However they are worded, all statements below give machine-learned estimates of the named method's results, not calculations or measurements. Some random noise has been added.

Estimated HSE06 predicts the vacancy-dopant cluster binding energy (amount by which the neutral cluster lies below all its isolated neutral parts) for a vacant site bordered by two Be and one As in substitutional positions in Ge to be 2.9 eV.
For the neutral binding energy (referenced to the two isolated neutral defects, positive if pairing is favoured) for N at an interstitial site immediately neighbouring the Na_Si substitutional defect in SiGe (F-43m), the estimated HSE06 value is 1.4 eV.
The segregation energy (negative when the best interface site is more stable than a site inside the semiconductor) for Se on a host lattice site placed at the Ti3Cu4 (relaxed from COD 1525233)-on-Si(110) interface (remark: an idealized interface), according to estimated r2SCAN, is about -2.27 eV.
When the Ta_i defect trapped by a vacancy decorated with two Al on adjacent substitutional sites in Ge (Fd-3m) is treated with estimated HSE06, the neutral-interstitial binding energy is about 2.66 eV.
Q: What is the estimated r2SCAN relaxed separation energy per unit area for the Zr(0001)/La2O3(0001) (A-type sesquioxide structure) stack with Al at a dose of 1.2e15 cm^-2 between the layers (remark: not checked against measurements)? A: 1.3 J/m2.
In estimated HSE06, the trap binding energy (last interstitial only, all species neutral, positive if trapped) associated with the complex formed when an extra Mn atom between lattice sites joins the Bi4V complex in Si is 0.69 eV.
Estimated r2SCAN+rVV10 | Rh(001) on Al2O3(0001) (corundum structure) with 1.1e15 atoms/cm² of N trapped beneath the film (remark: this method failed a lab check: a work of adhesion's change between two substrates) | relaxed adhesion energy (work per area to split the interface, minimized over which surface keeps the impurity) | 1.15 J/m2
Note that the estimated HSE06 attachment energy (one extra neutral interstitial joining a neutral cluster, positive if bound) for the complex formed when Mn at an interstitial site joins a monovacancy with three Se substituted in its first shell in Ge (Fd-3m) is 2.00 eV.
Here the neutral binding energy (referenced to the two isolated neutral defects, positive if pairing is favoured) for Si containing a single Ca atom replacing Si and an interstitial Mo atom as nearest neighbours is given by estimated HSE06 as 2.7 eV.
